Machine-learning estimates for known or invented materials (not simulated directly).

1. TiSi2 (001) (Fddd)/SiO2 (110) (I-42d) junction: ML-r²SCAN+rVV10 (remark: this method failed a lab check) separation work 1.83 J/m²
2. BaSi6ON8 in Imm2, substitutional boron impurity at the silicon site: ML-r²SCAN with HSE06 band edges (remark: further charges may be stable) acceptor ionization energy (0/-) 1.13 eV
3. Ir (001) coating on rock salt-structured NaCl (001): ML-r²SCAN+rVV10 (remark: this method failed a lab check) ideal work of separation (W_sep) 0.55 J/m²
4. Ba2LuO3F in P4/nmm, oxygen antisite on the fluorine site, optimal growth conditions for forming the defect: ML-r²SCAN with HSE06 band edges (remark: further charges may be stable) defect formation energy at mid-gap -1.02 eV
5. hexagonal MoS2 (0001)/Y3TaO7 (110) stack: ML-r²SCAN+rVV10 with HSE06 band edges valence band lineup (MoS2 measured from Y3TaO7) 1.57 eV
6. junction between In0.25Ga0.75As0.6875Sb0.3125 and Ga0.875Al0.125Sb, strained to GaSb (001): ML-HSE06 + SOC (remark: this method failed a lab check) conduction band lineup (Al0.125Ga0.875Sb measured from In0.25Ga0.75As0.6875Sb0.3125) 0.73 eV
7. La3In contact on InAlAs2 (110): ML-r2SCAN meta-GGA interface energy E_int -1.94 J/m²
8. Sc4Ni3S5O3 in P-4m2: ML-r2SCAN meta-GGA ω_p 2.08 eV
9. AgGa(PO4)F in P-1: ML-r²SCAN+U (remark: without LO-TO splitting) highest phonon wavenumber at q = 0 (without LO–TO splitting) 1086 cm-1
10. PtCu4Zn4 in I4/mmm: ML-r2SCAN meta-GGA ω_p 7.63 eV
11. HfY in contact with amorphous SiO2: ML-r2SCAN meta-GGA (remark: a learned potential made the glass; this method failed a lab check) effective metal work function 3.21 eV
12. Si10H12Y2O16 in C2: ML-r²SCAN+rVV10 hole mass 6.5 m₀
13. largely disordered CaCr in contact with amorphous ZrO2, interfacial oxygen 7 nm⁻²: ML-r2SCAN meta-GGA (remark: a learned potential made the glass; this method failed a lab check) effective metal work function 3.52 eV
14. BaTi4O9 in Pmmn, titanium vacancy defect: ML-HSE06 hybrid DFT (remark: further charges may be stable) (+/0) donor level above the valence band 1.30 eV
15. USn2Cl8 in C2/m: ML-r²SCAN+rVV10 electron effective mass m* 13.2 m₀
16. amorphous B0.7Tm0.3O1.09N0.27 deposited on GaN: ML-r²SCAN with hybrid band edges (remark: a learned potential made the glass; this method failed a lab check; 4f levels left out) conduction band lineup (B0.7Tm0.3O1.09N0.27 measured from GaN) 3.13 eV
17. Zn2MoW3 in Pnma, (101) surface: ML-r2SCAN meta-GGA specific surface energy 2.50 J/m²
18. TiN (001) coating on β-NaFeO2-structured LiGaO2 (010): ML-r²SCAN+rVV10 with HSE06 band edges φ_Bn 0.76 eV
19. amorphous Ge26S61Te13: ML-r²SCAN with HSE06's shift (remark: a learned potential made the glass; this method failed a lab check) predicted E_Tauc 1.75 eV
20. tetragonal tungsten bronze Ba3ZrNb4O15: ML-r2SCAN meta-GGA ΔE_f -3.21 eV/atom
21. (111) K2MgBr4 surface in Pbam: ML-r²SCAN+rVV10 valence band maximum below the vacuum level 6.22 eV
22. Np3Sc3As2Se12 in Imm2, substitutional zirconium impurity at the scandium site: ML-HSE06 hybrid DFT (remark: further charges may be stable) (+/0) donor level above the valence band 1.17 eV
23. Zr0.51Mg0.33La0.16O0.64N0.64 glass: ML-r²SCAN+rVV10 (remark: a learned potential made the glass) mass density 5.02 g/cm3
24. amorphous Sm0.6Ga0.4O1.5 deposited on 4H-SiC: ML-r²SCAN with hybrid band edges (remark: a learned potential made the glass; this method failed a lab check; 4f levels left out) conduction band lineup (Sm0.6Ga0.4O1.5 measured from 4H-SiC) -0.21 eV
25. ScAl3N4 in Cm, Be on Al's site: an ML model of the study of a defect (r²SCAN, against HSE06's band edges) (remark: further charges may be stable) mid-gap defect formation energy in the most favourable chemical-potential limit 1.12 eV
26. Pt7Pb32Au in P4/nbm: ML-r2SCAN meta-GGA G 15.3 GPa
27. Cs2Rb2TiSiF11 in Cmmm: ML-r2SCAN meta-GGA compression modulus 29.3 GPa
28. FrYSe2 in Pm: ML-r²SCAN+rVV10 electron effective mass m* 0.50 m₀
29. P2Cr3O14 in P21/m: ML-r2SCAN meta-GGA high-frequency dielectric constant ε_∞ (r2SCAN) 3.66
30. La4Al3V4Ag4O in R3m: ML-r2SCAN meta-GGA ω_p 1.46 eV
31. YTaNb6O3F32 in P-1: ML-r2SCAN meta-GGA static dielectric constant ε_0 7.0
32. Ta2Ni3Bi4Rh2 in P-3m1: ML-r2SCAN meta-GGA predicted energy band gap 0.00 eV